Values estimated by a neural network for materials that may not exist (not calculations):

Calculations on Ba2CaC6O6N6 (P-1) with ML-HSE06 yield an estimated energy band gap of 5.9 eV.

Calculations on amorphous Y0.7La0.3O1.5 on GaN with ML-r²SCAN with hybrid band edges (remark: a learned potential made the glass; this method failed a lab check) yield a conduction band offset (insulator relative to the semiconductor) of 1.5 eV.

Calculations on GdTaO4 (I41/amd) with ML-HSE06, on the structure from r²SCAN+U yield an optical permittivity ε_opt of 3.6.

Calculations on Zn3GeS2F6 (C2) with ML-HSE06 yield an optical permittivity ε_opt of 3.1.

With ML-r²SCAN with hybrid band edges, we obtain for amorphous P0.9Ga0.1O2.4 on GaN (remark: a learned potential made the glass; this method failed a lab check) a conduction band offset (insulator relative to the semiconductor) of 4.7 eV.

Calculations on Cs4CdCl6 (R-3c) with ML-r²SCAN+rVV10 yield an effective mass of holes of 12 m0.

Calculations on amorphous 48.1In2O3·41.5MgO·10.4WO3 with ML-r²SCAN+rVV10 (remark: a learned potential made the glass) yield a Young's modulus (Y) of 108 GPa.

With ML-r²SCAN with HSE06 band edges, we obtain for F on S's site in AgZn2InS4 (I-42m) (in the growth that favours it most) (remark: further charges may be stable) a formation energy with the Fermi level at midgap of 1.2 eV.